A fitted model's guesses (not simulated directly):

compound; symmetry; method; remark; result
Lu₃ZrN₄(11-20) surface; #194; ML-DFT-PBEsol; -; vacuum work function 2.92 eV
sulfur(VI) oxide(11-20) surface; #161; ML-r2SCAN+U; -; valence band maximum below the vacuum level 9.74 eV
CuFeIn₂O₅; #187; ML-r2SCAN+U+rVV10; -; bulk modulus K 169 GPa
ytterbium orthoniobate(010) surface; #65; ML-RPBE; -; H adsorption energy (RPBE) -0.04 eV
Ba₄In₂Fe₅Pd₂Pt₇; #160; ML-r2SCAN+rVV10; -; enthalpy of formation -0.48 eV atom⁻¹
FeGa₂Se₄; #111; ML-r2SCAN and PBEsol+U; -; static dielectric constant κ 11.0
IrGe₄(0001) contact on tetragonal PbTiO₃(100); -; ML-r2SCAN+rVV10 with HSE06 band edges; this method failed a lab check; barrier height ΦBn 0.50 eV
U₂MnGa₆(331) surface; #225; ML-DFT-r2SCAN; -; vacuum work function 4.03 eV